Output of a DFT surrogate for known or invented materials.

When tetragonal Hf-Ni-Ga compound HfNi4Ga3 [P4/mmm] is calculated with ML-r2SCAN meta-GGA, the resistivity times mean free path is 10.0 ×10⁻¹⁶ Ω m².

When Ta(110) on BiOCl(001) (matlockite structure) is calculated with ML-r²SCAN+rVV10, the spacing is 2.08 Å.